Predictions of a model fitted to DFT for known or invented materials (not first-principles results)

ML-r²SCAN+U shifted to the HSE06 gap gives GaInMo₂O₆ in #146 a birefringence at long wavelengths of 0.035. ML-r²SCAN+rVV10 gives cubic YZn(100) on tetragonal Pd₄Se(001) a contact potential of -1.17 eV. ML-r²SCAN predicts that ZnIr₂Pd in #123 has a lowest plasma frequency of 4.91 eV. ML-r²SCAN gives Ni₂₈ThCSe₁₄F₈ in #123 a reflectance (550 nm) of 46.0 %. ML-r²SCAN+rVV10 shifted to the HSE06 gap gives C₁₃H₁₃N₃O₄ in #7 an onset of direct absorption at 1 per μm of 2.78 eV. ML-r²SCAN gives BaLa5YSc5Se12 in C2/m a sunlight absorbed by an opaque piece of 46.8 %. ML-r²SCAN gives Rh₂TaZr in #123 a resistivity times mean free path along best axis of 8.0 ×10⁻¹⁶ Ω m². ML-r²SCAN gives YRbTeSe in #160 a r2SCAN gap without the coupling of 1.74 eV. ML-r²SCAN+rVV10 predicts that ordered Zr₀.₆Ti₀.₄ in #139 has an absorption of a small sphere in water (700 to 1350 nm) of 4.47 μm²/μm³. ML-r²SCAN gives Y2Pd2Al3 in Cmcm an interband ε2 (0.75 eV) of 49.4. ML-r²SCAN predicts that BiPd₂Ga in #123 has a states at Fermi level of 0.352 per eV per atom. ML-r²SCAN predicts that ZnMg₂AsN in #123 has an elastic constant (C44) of 68.5 GPa. ML-r²SCAN predicts that CuZn₂RaF₈ in #156 (at 300 K) has a median speed (heat carriers) of 1.85 km/s. ML-r²SCAN predicts that AgGd in #221 has a sunlight absorbed by an opaque piece of 41.2 %. ML-HSE06+SOC predicts that the In₀.₃₁₂₅Ga₀.₆₈₇₅As₀.₇₅Sb₀.₂₅/GaAs₁₋ₓSbₓ (x = 0.6875) interface, pseudomorphic on GaSb(110) has an estimated second layer's gap of 0.300 eV. ML-r²SCAN gives IrRh₈ in #139 an elastic constant (C66) of 129.6 GPa.